# Values estimated by a neural network for known or invented materials (not calculations)

With ML-r2SCAN+rVV10 with HSE06 band edges, we obtain for Cu3Au(111) on a diamond-structured C(111) substrate an electron barrier of 3.82 eV. Calculations on RbErS2(0001) [R-3m] on a Cu2O(110) [Pn-3m] substrate with ML-r2SCAN+rVV10 with HSE06 band edges (remark: 4f levels left out) yield a valence offset (film less substrate) of 0.26 eV. With ML-r2SCAN+U, we obtain for Sr2MnV2In2B6O19 (R-3, no. 148) an electron effective mass of 12.2 electron masses. With ML-r2SCAN, we obtain for Sr2PdGeSi2 (Pmm2, no. 25) a phonon-limited resistivity at 300 K of 40.0 μΩ cm. Calculations on a CdNi/Al2O3 stack, with 4.5 O/nm² at the interface with ML-r2SCAN (remark: a learned potential made the glass; this method failed a lab check) yield an effective work function of 5.00 eV. With ML-r2SCAN+rVV10, we obtain for P21/m HfSe3(001) on P42/mnm GeO2(110) (remark: this method failed a lab check) a work of separation of 0.32 J/m². Calculations on Hf5TiN6 (0001) (P-3m1, no. 164) with ML-r2SCAN yield a work function of 4.00 eV. Calculations on Ca8Mn2FeN8 (110) (C2/m, no. 12) with ML-r2SCAN yield a surface energy of 1.01 J/m². Calculations on amorphous In42Ga33Zn16W9 oxide with ML-r2SCAN (remark: a learned potential made the glass) yield a static dielectric constant of 14.7. Calculations on Ba3La4Zr2O14 (P2/m) with ML-DD-r2SCANH with spin-orbit coupling yield an estimated band gap of 5.51 eV. With ML-r2SCAN, we obtain for ZrTe3O8 (Ia-3) an electronic permittivity of 4.44. With ML-r2SCAN, we obtain for C11H17NO4 (001) (Cc, no. 9) (from the bulk band edges) an ionization energy of 5.41 eV. Calculations on an AlGaAs (6.25% Al)/In0.625Al0.375As0.8125Sb0.1875 heterostructure, (110) orientation, at the in-plane lattice constant of In0.5Al0.5As0.625P0.375 with ML-HSE06+SOC (remark: this method failed a lab check) yield a hole barrier from the first layer into the second of -0.22 eV. With ML-r2SCAN+rVV10, we obtain for monolayer PtTe2 on Sn(101) a unrelaxed work of separation of 0.53 J/m². Calculations on Bi(0001) on a LiTaO3(10−10) substrate with ML-r2SCAN+rVV10 (remark: this method failed a lab check) yield a work of separation of 0.30 J/m². Calculations on indium vacancy (V(In)) diffusion in CsCdInS3 (P2_1, no. 4) (ion charge: 1, path: the easiest) with ML-r2SCAN on a learned potential's paths yield a migration barrier of 1.05 eV. Calculations on Co75Ta12Si13 glass with ML-r2SCAN (remark: a learned potential made the glass) yield a density of 9.90 g/cm³. Calculations on magnesium orthosilicate (I-42d, no. 122) with ML-r2SCAN, quasi-harmonic to first order yield a mean linear thermal expansion at 300 K by r2SCAN of 0.5 10⁻⁶/K. With ML-r2SCAN, we obtain for AgB3N4H2 (Pna2_1, no. 33) (remark: without LO-TO splitting) a highest zone-center phonon of 3205 cm⁻¹. Calculations on an InAsP (62.5% P)/InAsP (56.25% P) heterostructure, (001) orientation, at the in-plane lattice constant of InP with ML-HSE06+SOC (remark: this method failed a lab check) yield a hole barrier from the first layer into the second of -0.03 eV. Calculations on CaO2(001) [I4/mmm] on a Bi2OS2(001) [P4/nmm] substrate with ML-r2SCAN+rVV10 with HSE06 band edges yield a valence offset (film less substrate) of -0.98 eV. With ML-r2SCAN+rVV10, we obtain for amorphous 72Al2O3–21Ta2O5–7La2O3 (mol%) (remark: a learned potential made the glass) a formation energy of -3.23 eV/atom. With ML-r2SCAN, we obtain for Ca6Mg7TiPt7 (P31m, no. 157) a formation energy of -0.77 eV per atom. Calculations on β-sodium gallate with ML-r2SCAN yield an electronic permittivity by r2SCAN of 2.87. With ML-HSE06, we obtain for amorphous Ga12As29Se59 (remark: a learned potential made the glass) an estimated gap without tail states of 2.09 eV. Calculations on a V3Ca/HfO2 stack with ML-r2SCAN (remark: a learned potential made the glass; this method failed a lab check) yield an effective work function of 3.27 eV. Calculations on C2/m NbAs2(10-1) on P63/mmc BaNiO3(10-10) with ML-r2SCAN+rVV10 (remark: this method failed a lab check) yield a work of separation of 0.46 J/m². Calculations on the (106) surface of Ga4TiO8 (Amm2) (from the bulk band edges) with ML-r2SCAN yield an ionization energy of 7.91 eV. With ML-r2SCAN+rVV10, we obtain for Rb5K3H8 (R-3m) a hole mass of 1.22 m_e. With ML-r2SCAN+rVV10, we obtain for amorphous Ti90H10 (2.163 g/cm3) (remark: a learned potential made the glass) a formation energy of 0.09 eV/atom. With ML-r2SCAN, we obtain for Sc10Ca3Te3 (P-62m, no. 189) a shear modulus of 34.1 GPa.